# Estimates from a network trained on simulations for known or invented materials

When the PbTi0.25Zr0.75O3/KTaO3 interface on a (001) Ba0.5Pb0.5Hf0.25Sn0.75O3 substrate is calculated with an ML model of a dielectric-dependent hybrid + SOC (remark: this method failed a lab check), the barrier height for electrons going from the first layer to the second layer is -0.47 eV. When the Ba0.5Sr0.5Zr0.5Ge0.5O3/Ba0.5Pb0.5Zr0.5Hf0.5O3 interface on a (001) Ba0.5Pb0.5Zr0.5Hf0.5O3 substrate is calculated with an ML model of a dielectric-dependent hybrid + SOC (remark: this method failed a lab check), the barrier height for electrons going from the first layer to the second layer is -0.82 eV. We ran an ML model of a dielectric-dependent hybrid + SOC on the PbSnO3/PbHf0.5Zr0.5O3 interface on a (001) K0.5Ag0.5NbO3 substrate (remark: this method failed a lab check) and found that its barrier height for electrons going from the first layer to the second layer is 0.26 eV. When the AgNbO3/BiY0.5In0.5O3 interface on a (001) LaYO3 substrate is calculated with an ML model of a dielectric-dependent hybrid + SOC (remark: this method failed a lab check), the barrier height for electrons going from the first layer to the second layer is 1.48 eV. We ran an ML model of a dielectric-dependent hybrid + SOC on La0.5Y0.5Al0.5Sc0.5O3/BiAl0.25Sc0.75O3 on KTaO3(001) (remark: this method failed a lab check) and found that its barrier height for electrons going from the first layer to the second layer is -2.05 eV. We ran an ML model of a dielectric-dependent hybrid + SOC on the β-Al1.25In0.25Ga0.5O3/β-AlGa0.75In0.25O3 interface on a (010) β-Al0.75Ga1.25O3 substrate (remark: this method failed a lab check) and found that its barrier height for electrons going from the first layer to the second layer is -0.14 eV. We ran an ML model of a dielectric-dependent hybrid + SOC on the BaTiO3/LaIn0.75Sc0.25O3 interface on a (001) PbSnO3 substrate (remark: this method failed a lab check) and found that its barrier height for electrons going from the first layer to the second layer is 2.17 eV. We ran an ML model of a dielectric-dependent hybrid + SOC on the β-Ga1.25Al0.75O3/β-Al0.25In0.5Ga1.25O3 interface on a (001) β-AlIn0.5Ga0.5O3 substrate (remark: this method failed a lab check) and found that its barrier height for electrons going from the first layer to the second layer is -0.73 eV.